Estimated by a model fitted to DFT

Task: estimate the estimated r²SCAN+rVV10 result for SmRh(100) [Pm-3m]/YP(100) [Fm-3m].
Answer: separation work 2.41 J m⁻²

Q: What does estimated r²SCAN+rVV10 give for PdCu3(100) [Pm-3m]/BaMoO4(001) [I41/a] (remark: this method failed a lab check: work of separation)?
A: The separation work is 0.83 J m⁻².

Task: estimate the estimated r²SCAN+rVV10 result for Pd20Te7(11-20) [R-3]/ZrTe(10-11) [P-6m2].
Answer: separation work 2.45 J m⁻²

Task: estimate the estimated r²SCAN+rVV10 result for GdScO3(100) [Pnma]/LaAlO3(11-20) [R-3c].
Answer: separation work 3.48 J m⁻²